Machine-learning estimates, not calculations

crystal & symmetry & system & method & pair binding energy at total charge -2 [eV] \\
\hline
monoclinic HfO2 & P21/c & nearest-neighbour configuration of Zr occupying one Hf site and one Hf atom in an interstitial position & surrogate HSE06 & 0.65 \\